ML-r²SCAN gives Ba6Sr2NiAs12Pd3 (P2_1/m) a shear modulus of 25.7 GPa.